# Values estimated by a neural network for known or invented materials

In2SbTe3 (Immm) by ML-r2SCAN+rVV10 → formation energy -0.24 eV atom⁻¹